## Cr7TiO12 in P2/c
ML-r2SCAN+U results
remark: without LO-TO splitting
highest zone-center phonon frequency: 708 cm-1